Estimated by a model fitted to DFT

estimated HSE06 predicts that a complex of Ti occupying one Zr site and In on the Zr sublattice at nearest-neighbour separation in baddeleyite (ZrO2) (remark: shallow levels aren't counted) has a transition level above valence band (+1/0) of 0.49 eV.